Estimated by a model fitted to DFT

Q: What does ML-estimated r2SCAN+rVV10 give for a Zr5Ge3(10-10)/ZrW2(100) stack?
A: The work of separation is 4.6 J/m².